Task: estimate the ML-HSE06+SOC result for In0.125Al0.875As0.375Sb0.625/AlP on In0.875Al0.125As(001) (remark: this method failed a lab check).
Answer: CBM of AlP relative to In0.125Al0.875As0.375Sb0.625 -0.80 eV

Q: What does ML-HSE06+SOC give for the interface of InGaAs (25% In) with In0.75Ga0.25As0.3125P0.6875 grown on GaAs0.75Sb0.25(001) (remark: this method failed a lab check)?
A: The CBM of In0.75Ga0.25As0.3125P0.6875 relative to In0.25Ga0.75As is 0.09 eV.

Task: estimate the ML-HSE06+SOC result for the interface of AlGaAs (62.5% Al) with GaAsP (12.5% P) grown on GaAs(110) (remark: this method failed a lab check).
Answer: CBM of GaAs0.875P0.125 relative to Al0.625Ga0.375As -0.25 eV

Q: What does ML-HSE06+SOC give for the interface of GaAs with AlAsSb (6.25% Sb) grown on AlAs0.9375Sb0.0625(110) (remark: this method failed a lab check)?
A: The CBM of AlAs0.9375Sb0.0625 relative to GaAs is 0.22 eV.

Q: What does ML-HSE06+SOC give for the interface of CdSTe (25% Te) with In0.4375Al0.5625As0.75Sb0.25 grown on InAs(001) (remark: this method failed a lab check)?
A: The CBM of In0.4375Al0.5625As0.75Sb0.25 relative to CdS0.75Te0.25 is 0.42 eV.

Task: estimate the ML-HSE06+SOC result for the interface of GaAs with AlGaAs (6.25% Al) grown on In0.625Al0.375As(001) (remark: this method failed a lab check).
Answer: CBM of Al0.0625Ga0.9375As relative to GaAs 0.05 eV

Q: What does ML-HSE06+SOC give for the interface of In0.25Ga0.75As0.6875Sb0.3125 with InAlP (62.5% In) grown on InP(001) (remark: this method failed a lab check)?
A: The CBM of In0.625Al0.375P relative to In0.25Ga0.75As0.6875Sb0.3125 is 0.58 eV.

Task: estimate the ML-HSE06+SOC result for the interface of CdSTe (43.75% Te) with CdS grown on InP(001) (remark: this method failed a lab check).
Answer: CBM of CdS relative to CdS0.5625Te0.4375 -0.16 eV

Q: What does ML-HSE06+SOC give for the interface of InGaSb (43.75% In) with In0.5Al0.5As0.375P0.625 grown on GaAs(001) (remark: this method failed a lab check)?
A: The CBM of In0.5Al0.5As0.375P0.625 relative to In0.4375Ga0.5625Sb is 0.34 eV.

Q: What does ML-HSE06+SOC give for the interface of GaAsSb (81.25% Sb) with InAlP (93.75% In) grown on Al0.8125Ga0.1875As(001) (remark: this method failed a lab check)?
A: The CBM of In0.9375Al0.0625P relative to GaAs0.1875Sb0.8125 is -0.23 eV.

Task: estimate the ML-HSE06+SOC result for the interface of Si with Si0.78125Ge0.1875Sn0.03125 grown on Si0.25Ge0.75(001) (remark: this method failed a lab check).
Answer: CBM of Si0.78125Ge0.1875Sn0.03125 relative to Si 0.22 eV

Q: What does ML-HSE06+SOC give for the interface of Ge with In0.125Ga0.875As0.875Sb0.125 grown on InP(001) (remark: this method failed a lab check)?
A: The CBM of In0.125Ga0.875As0.875Sb0.125 relative to Ge is 0.00 eV.

Q: What does ML-HSE06+SOC give for In0.8125Al0.125Ga0.0625As/GaAs0.6875Sb0.3125 on InP(001) (remark: this method failed a lab check)?
A: The CBM of GaAs0.6875Sb0.3125 relative to In0.8125Al0.125Ga0.0625As is 0.30 eV.

Q: What does ML-HSE06+SOC give for Si0.875Ge0.125/Al0.125Ga0.875As on Ge(110) (remark: this method failed a lab check)?
A: The CBM of Al0.125Ga0.875As relative to Si0.875Ge0.125 is 0.41 eV.

Q: What does ML-HSE06+SOC give for In0.8125Al0.1875Sb/Al0.5Ga0.5Sb on In0.625Al0.375Sb(001) (remark: this method failed a lab check)?
A: The CBM of Al0.5Ga0.5Sb relative to In0.8125Al0.1875Sb is 0.20 eV.

Q: What does ML-HSE06+SOC give for the interface of InGaSb (68.75% In) with InGaSb (31.25% In) grown on In0.375Ga0.625Sb(001) (remark: this method failed a lab check)?
A: The CBM of In0.3125Ga0.6875Sb relative to In0.6875Ga0.3125Sb is 0.02 eV.

Task: estimate the ML-HSE06+SOC result for the interface of InAlAs (62.5% In) with GaAsP (18.75% P) grown on GaAs(110) (remark: this method failed a lab check).
Answer: CBM of GaAs0.8125P0.1875 relative to In0.625Al0.375As 0.17 eV

Q: What does ML-HSE06+SOC give for the interface of InAsP (37.5% P) with In0.625Ga0.375As0.125P0.875 grown on GaSb(001) (remark: this method failed a lab check)?
A: The CBM of In0.625Ga0.375As0.125P0.875 relative to InAs0.625P0.375 is 0.26 eV.

Task: estimate the ML-HSE06+SOC result for the interface of Ge with In0.1875Al0.75Ga0.0625As0.6875Sb0.3125 grown on GaAs(001) (remark: this method failed a lab check).
Answer: CBM of In0.1875Al0.75Ga0.0625As0.6875Sb0.3125 relative to Ge 0.03 eV

Task: estimate the ML-HSE06+SOC result for the interface of AlGaSb (50% Al) with In0.875Ga0.125As0.75Sb0.25 grown on GaSb(001) (remark: this method failed a lab check).
Answer: CBM of In0.875Ga0.125As0.75Sb0.25 relative to Al0.5Ga0.5Sb -1.23 eV

Q: What does ML-HSE06+SOC give for the interface of InAs with AlPSb (31.25% Sb) grown on InP(001) (remark: this method failed a lab check)?
A: The CBM of AlP0.6875Sb0.3125 relative to InAs is 0.64 eV.

Task: estimate the ML-HSE06+SOC result for the interface of GaAs0.375P0.5Sb0.125 with InAlP (31.25% In) grown on GaAs(001) (remark: this method failed a lab check).
Answer: CBM of In0.3125Al0.6875P relative to GaAs0.375P0.5Sb0.125 -0.27 eV

Task: estimate the ML-HSE06+SOC result for the interface of ZnCdSe (50% Zn) with In0.1875Al0.3125Ga0.5As0.875Sb0.125 grown on In0.125Ga0.875As(001) (remark: this method failed a lab check).
Answer: CBM of In0.1875Al0.3125Ga0.5As0.875Sb0.125 relative to Zn0.5Cd0.5Se 0.44 eV

Q: What does ML-HSE06+SOC give for the interface of AlGaP (12.5% Al) with AlP grown on GaAs(110) (remark: this method failed a lab check)?
A: The CBM of AlP relative to Al0.125Ga0.875P is -0.31 eV.